| Compound | Symmetry | Method | Remark | Result |
|---|---|---|---|---|
| Nd2O2Se (neodymium oxyselenide) | No. 15 | ML-HSE06 hybrid DFT | - | clamped-ion dielectric permittivity ε(∞) 5.16 |
| a-Se0.55As0.27Ag0.18 | - | ML-r²SCAN with HSE06's shift | a learned potential made the glass; this method failed a lab check | estimated Tauc gap 1.02 eV |
| film of a-Al0.8Dy0.2O1.5 on gallium nitride | - | ML-r²SCAN with hybrid band edges | a learned potential made the glass; this method failed a lab check; 4f levels left out | conduction-band edge of Al0.8Dy0.2O1.5 above that of GaN 2.31 eV |
| SrCo2Ga | P63/mmc | ML-r²SCAN+rVV10 | - | bulk modulus 67 GPa |